Surrogate-model predictions

Formula	Theory	Remark	Result
Mg-terminated MgB2(0001)–Re(0001) interface	ML-estimated r2SCAN+rVV10	this method has passed no lab check, and failed one on pairs that react	interfacial cleavage energy 3.24 J/m2
cubic TmAu(110) on body-centered cubic Ta(110)	ML-estimated r2SCAN+rVV10	-	work of separation (WoS) 3.27 J/m2